Calculated results with some random noise added

Formula; Space group; System; Functional; Remark; Result
HfO2; Pca21; Y in place of one Hf atom beside Mg replacing a Hf atom; approximate HSE06; the host may rearrange around Mg_Hf(0); binding energy (positive if they attract) (Mg_Hf(0) + Y_Hf(-1) → Mg_Hf–Y_Hf(-1)) 0.66 eV
4H-SiC; -; B_Si-Ge_Si complex; approximate HSE06; -; binding energy with the Fermi level at the valence band's top 0.22 eV